ML-r2SCAN with HSE06 band edges predicts that a Ca vacancy (VCa) in CaHfO3 [Pnma] (in the growth that favours it most) (remark: further charges may be stable) has a defect formation energy at mid-gap of -0.09 eV.
ML-r2SCAN with hybrid band edges predicts that the P0.7Al0.3O2.2/4H-SiC heterojunction (remark: a learned potential made the glass; this method failed a lab check) has an electron tunneling barrier of 3.79 eV.
ML-DFT-r2SCAN gives AgCa2AlSe4 [Pmn21] an ε∞ of 4.95.
ML-r2SCAN+rVV10 predicts that Dy2Pu5O13 [P-1] has a mh* of 6.8 m_e.
ML-r2SCAN+rVV10 gives CsBaAs3 [C2/m] a predicted energy gap of 0.70 eV.
ML-DFT-r2SCAN gives Ag2GaSbS4 [Pmn21] a bulk elastic modulus of 47.1 GPa.
ML-r2SCAN+rVV10 predicts that MgY2Se4 [Imma] (at 300 K) has a lattice thermal conductivity κl in the absence of isotopic disorder of 4.8 W/(m·K).
ML-HSE06 with spin–orbit coupling predicts that Sr5P4 [Cmce] has a mh* of 0.69 m_e.
ML-r2SCAN+rVV10 predicts that amorphous Si77Y16Sr7 oxide (remark: a learned potential made the glass) has a Young's modulus of 70 GPa.
ML-r2SCAN+rVV10 with HSE06 band edges predicts that the Ca3PN(100) [Pm-3m]/NaBr(100) [Fm-3m] heterointerface has a hole barrier from Ca3PN into NaBr of 4.30 eV.
ML-GW (G0W0@HSE06) gives NaAg2I3 [Cmcm] a predicted energy gap of 4.23 eV.
ML-r2SCAN+rVV10 with HSE06 band edges predicts that F at the Se position (FSe) in Bi4(P2Se6)3 [P-1] (remark: further charges may be stable) has a (+/0) CTL above the VBM of 1.50 eV.